Estimated by a model fitted to DFT

Ni(111) deposited on Nb5Si3(101)
functional: ML-predicted r2SCAN+rVV10
work of separation: 4.1 J/m²

AgInSe2(103) deposited on AlNbO4(001)
functional: ML-predicted r2SCAN+rVV10
work of separation: 0.3 J/m²

BeS(111)A deposited on Rb2TeCl6(111)
functional: ML-predicted r2SCAN+rVV10
work of separation: 0.5 J/m²

Ag2F(10-10) deposited on LaCuO3(10-14)
functional: ML-predicted r2SCAN+rVV10
work of separation: 1.3 J/m²

Sb(01-15) deposited on Ni3P(101)
functional: ML-predicted r2SCAN+rVV10
work of separation: 1.9 J/m²

La2Zr2O7(110) deposited on Cu3VSe4(110)
functional: ML-predicted r2SCAN+rVV10
work of separation: 0.7 J/m²

SnTe(111) deposited on LaNbO4(22-1)
functional: ML-predicted r2SCAN+rVV10
work of separation: 0.5 J/m²

Pm-3n W(100) on Pnma FeB(210)
functional: ML-predicted r2SCAN+rVV10
work of separation: 4.7 J/m²

Sr2Sn(001) deposited on Sr2Si(001)
functional: ML-predicted r2SCAN+rVV10
work of separation: 1.3 J/m²

monoclinic HfO2(10-1) deposited on Ba2HfS4(001)
functional: ML-predicted r2SCAN+rVV10
work of separation: 1.1 J/m²

Zr(10-10) deposited on V3B4(001)
functional: ML-predicted r2SCAN+rVV10
work of separation: 4.6 J/m²

Zn(0001) deposited on RbLuSe2(10-14)
functional: ML-predicted r2SCAN+rVV10
remark: this method failed a lab check: work of separation
work of separation: 0.5 J/m²

Co2MnGa(100) deposited on Ta3B2(100)
functional: ML-predicted r2SCAN+rVV10
work of separation: 5.4 J/m²

NbSb2(10-1) deposited on Ir3Si(001)
functional: ML-predicted r2SCAN+rVV10
work of separation: 2.9 J/m²

Ti3O(0001) deposited on TbTe(100)
functional: ML-predicted r2SCAN+rVV10
work of separation: 2.2 J/m²

V5Si3(101) deposited on RuO2(101)
functional: ML-predicted r2SCAN+rVV10
work of separation: 4.4 J/m²

In(001) deposited on YH2(111)
functional: ML-predicted r2SCAN+rVV10
work of separation: 1.2 J/m²

Ba3GeO(010) deposited on Sr2ZnN2(001)
functional: ML-predicted r2SCAN+rVV10
work of separation: 0.8 J/m²

Ta3Al2C(110) deposited on SrPo(100)
functional: ML-predicted r2SCAN+rVV10
remark: this method failed a lab check: work of separation
work of separation: 1.1 J/m²

R-3m SrNiF6(11-20) on P63/mmc InGaO3(10-10)
functional: ML-predicted r2SCAN+rVV10
work of separation: 0.6 J/m²

Y3Ge5(010) deposited on HfO2(010) (Pbca)
functional: ML-predicted r2SCAN+rVV10
remark: this method failed a lab check: work of separation
work of separation: 1.9 J/m²

TaTe2(20-1) deposited on Ir2Si(001)
functional: ML-predicted r2SCAN+rVV10
work of separation: 1.2 J/m²

ZrAl3(001) deposited on KMgF3(100)
functional: ML-predicted r2SCAN+rVV10
remark: this method failed a lab check: work of separation
work of separation: 0.7 J/m²

Pt(111) coating on KCl(001)
functional: ML-predicted r2SCAN+rVV10
remark: this method failed a lab check: a work of adhesion's change between two substrates
work of separation: 0.5 J/m²